Estimates for ideal, clean interfaces

P-3m1 Sb2Te(0001) on I4/mmm Y2BiO2(103) | ML-estimated r2SCAN+rVV10 | separation work: 0.59 J m⁻²
cubic ScSe(100)/fcc Cu(110) | ML-estimated r2SCAN+rVV10 | separation work: 1.55 J m⁻²
CsCl-type YAg(111)/hexagonal Mg(101̄1) | ML-estimated r2SCAN+rVV10 | separation work: 1.86 J m⁻²
InSe(0001) (P6̄m2)/hexagonal K₃Bi(0001) | ML-estimated r2SCAN+rVV10 | separation work: 0.35 J m⁻²
cubic Ag₂O(100)/cubic Ge(111) | ML-estimated r2SCAN+rVV10 | separation work: 2.26 J m⁻²
tetragonal Rb₂HgO₂(101)/rhombohedral RbErS₂(101̄1) | ML-estimated r2SCAN+rVV10 | separation work: 0.67 J m⁻²
cubic Laves phase YPt₂(100)/pyrite-type PdAs₂(100) | ML-estimated r2SCAN+rVV10 | separation work: 2.42 J m⁻²
cubic V₃Ge(100)/tetragonal Nb₃Si₂(100) | ML-estimated r2SCAN+rVV10 | separation work: 4.53 J m⁻²
cubic LaPd₃(111)/cubic ZnFe₂O₄(111) | ML-estimated r2SCAN+rVV10 (remark: this method failed a lab check: work of separation) | separation work: 2.57 J m⁻²
I-4 Ni3P(110) on Fm-3m Ir(100) | ML-estimated r2SCAN+rVV10 | separation work: 3.96 J m⁻²
antifluorite K₂Te(111)/trigonal MgAl₂C₂(0001) | ML-estimated r2SCAN+rVV10 | separation work: 0.32 J m⁻²
tetragonal FePt(101)/orthorhombic BaAg₂(011) | ML-estimated r2SCAN+rVV10 | separation work: 1.9 J m⁻²
Fm-3m ScB12(111) on R-3c Ga2O3(10-11) | ML-estimated r2SCAN+rVV10 (remark: this method failed a lab check: work of separation) | separation work: 3.21 J m⁻²
cubic ZrC(100)/tetragonal Sr₂TiO₄(110) | ML-estimated r2SCAN+rVV10 (remark: this method failed a lab check: work of separation) | separation work: 1.5 J m⁻²
cubic YPt₃(110)/β-BaCu₄S₃(011) | ML-estimated r2SCAN+rVV10 (remark: this method failed a lab check: work of separation) | separation work: 2.28 J m⁻²
P63/mmc Cr2AlC(0001) on Pm-3m BaZrO3(110) | ML-estimated r2SCAN+rVV10 (remark: this method failed a lab check: work of separation) | separation work: 1.95 J m⁻²